Surrogate-model predictions

Q: What does estimated r²SCAN+rVV10 give for a TiAl(101) coating on ZrO₂(1̄11) (baddeleyite type) (remark: this method failed a lab check: a work of adhesion's change between two substrates)?
A: The ideal work of separation is 1.6 J m-2.

Q: What does estimated r²SCAN+rVV10 give for a hexagonal Cd(0001)/hexagonal WS₂(0001) stack (remark: this method failed a lab check: work of separation)?
A: The ideal work of separation is 0.4 J m-2.

Q: What does estimated r²SCAN+rVV10 give for C2/m Ta2Te3(20-1) on Fm-3m PrN(100) (remark: this method failed a lab check: work of separation)?
A: The ideal work of separation is 0.6 J m-2.

Task: estimate the estimated r²SCAN+rVV10 result for a tetragonal Ni₂B(101)/D8m W₅Si₃(110) stack.
Answer: ideal work of separation 5.2 J m-2

Task: estimate the estimated r²SCAN+rVV10 result for P-3c1 Mg4Nb2O9(0001) on R-3c CaCO3(0001).
Answer: ideal work of separation 1.2 J m-2

Task: estimate the estimated r²SCAN+rVV10 result for a cubic LaS(100)/CrB-type TaB(111) stack.
Answer: ideal work of separation 1.8 J m-2

Task: estimate the estimated r²SCAN+rVV10 result for a cubic Pd₃Sn(100)/MgCu2-type ScNi₂(111) stack.
Answer: ideal work of separation 4 J m-2

Q: What does estimated r²SCAN+rVV10 give for a face-centered cubic Au(110)/cubic ScSb(100) stack?
A: The ideal work of separation is 1.7 J m-2.

Task: estimate the estimated r²SCAN+rVV10 result for a body-centered cubic Ta(110)/orthorhombic Rb₂S₅(001) stack (remark: this method failed a lab check: work of separation).
Answer: ideal work of separation 4 J m-2

Task: estimate the estimated r²SCAN+rVV10 result for Pnma SrZrO3(001) on Pm-3m TlBr(110).
Answer: ideal work of separation 0.8 J m-2

Q: What does estimated r²SCAN+rVV10 give for a zircon-type HfSiO₄(101)/cubic Rb₃AuO(110) stack?
A: The ideal work of separation is 1.1 J m-2.

Q: What does estimated r²SCAN+rVV10 give for a cubic V₃Sn(111)/trigonal TiSe₂(0001) stack?
A: The ideal work of separation is 2.1 J m-2.